Predictions of a model fitted to DFT for possibly hypothetical materials

* W₂MoI₆O₃ (space group C2): ML-r2SCAN+rVV10 ΔE to next CB 0.58 eV